Estimates from a network trained on simulations (not calculations)

formula; space group; functional; formation energy per atom [eV atom⁻¹]
ZnInGaS4; I-4; ML-HSE06; -0.8
Sr3Cr2Fe2Ni9O27; P1; ML-r2SCAN+U; -1.5